Estimated by a model fitted to DFT

We ran ML-estimated r2SCAN+rVV10 on W(110) on LiGaO2(010) (β-NaFeO2 structure) (remark: this method failed a lab check: a work of adhesion's change between two substrates) and found that its work of separation is 2.25 J/m². When tetragonal Zr₉S₂ (001)/tetragonal silver hexafluorotantalate (001) is calculated with ML-estimated r2SCAN+rVV10 (remark: this method failed a lab check: work of separation), the work of separation is 1.9 J/m². When cubic rubidium hexachlorotellurate (100)/cubic cesium hydride (100) is calculated with ML-estimated r2SCAN+rVV10, the work of separation is 0.23 J/m². When Pt(001) on B-ended NbB2(0001) (aluminium diboride structure) is calculated with ML-estimated r2SCAN+rVV10 (remark: this method has passed no lab check, and failed one on pairs that react), the work of separation is 4.66 J/m². When hexagonal YCo₅ (101̄0)/orthorhombic Hf₃AlN (001) is calculated with ML-estimated r2SCAN+rVV10, the work of separation is 4.36 J/m². When tetragonal indium (001)/orthorhombic barium metasilicate (001) is calculated with ML-estimated r2SCAN+rVV10 (remark: this method failed a lab check: work of separation), the work of separation is 0.5 J/m². When monoclinic tantalum diarsenide (201̄)/cubic calcium (111) is calculated with ML-estimated r2SCAN+rVV10, the work of separation is 2.39 J/m². We ran ML-estimated r2SCAN+rVV10 on tetragonal diplatinum silicide (101)/hexagonal Nb₂AlC (0001) and found that its work of separation is 4.26 J/m². When hexagonal lanthanum (0001)/cubic TbHg (110) is calculated with ML-estimated r2SCAN+rVV10, the work of separation is 2.1 J/m². We ran ML-estimated r2SCAN+rVV10 on a nickel (111) coating on N-terminated Ti₃AlN (111) (remark: this method has passed no lab check, and failed one on pairs that react) and found that its work of separation is 3.83 J/m². We ran ML-estimated r2SCAN+rVV10 on tetragonal K₂HgO₂ (110)/rhombohedral magnesium cyanamide (011̄2) and found that its work of separation is 0.51 J/m². When cubic lanthanum tristannide (100)/trigonal titanium diselenide (0001) is calculated with ML-estimated r2SCAN+rVV10, the work of separation is 1.21 J/m². When tetragonal molybdenum dioxide (100)/cubic TiIr₃ (100) is calculated with ML-estimated r2SCAN+rVV10, the work of separation is 3.41 J/m². When orthorhombic bismuth oxysulfide (110)/rhombohedral KPrO₂ (0001) is calculated with ML-estimated r2SCAN+rVV10, the work of separation is 0.81 J/m². When hexagonal LiPd (0001)/tetragonal yttrium orthovanadate (100) is calculated with ML-estimated r2SCAN+rVV10 (remark: this method failed a lab check: work of separation), the work of separation is 1.6 J/m². We ran ML-estimated r2SCAN+rVV10 on Im-3m Fe(110) on P4/mbm Mo3B2(100) and found that its work of separation is 4.89 J/m². We ran ML-estimated r2SCAN+rVV10 on cubic potassium magnesium fluoride (100)/tetragonal zinc tin arsenide (110) and found that its work of separation is 0.36 J/m². We ran ML-estimated r2SCAN+rVV10 on orthorhombic calcium titanate (001)/cubic bismuth germanate (110) and found that its work of separation is 1.25 J/m². We ran ML-estimated r2SCAN+rVV10 on a barium (110) coating on C-terminated Ti₃AlC (111) (remark: this method has passed no lab check, and failed one on pairs that react) and found that its work of separation is 2.08 J/m². When orthorhombic copper selenophosphate (010)/monoclinic gadolinium niobate (110) is calculated with ML-estimated r2SCAN+rVV10, the work of separation is 0.56 J/m². When a Cu₃Au (111) coating on Sn-terminated strontium stannate (010) is calculated with ML-estimated r2SCAN+rVV10 (remark: this method failed a lab check: a work of adhesion's change between two substrates), the work of separation is 1.46 J/m². We ran ML-estimated r2SCAN+rVV10 on P-62m Pd2Si(11-21) on Cmcm Hf3AlN(001) and found that its work of separation is 3.44 J/m². When monoclinic HgCdO₂ (100)/orthorhombic Ba₃GeO (010) is calculated with ML-estimated r2SCAN+rVV10, the work of separation is 1.2 J/m². We ran ML-estimated r2SCAN+rVV10 on Pnma Sb2S3(100) on Pnnm CaBr2(010) and found that its work of separation is 0.22 J/m².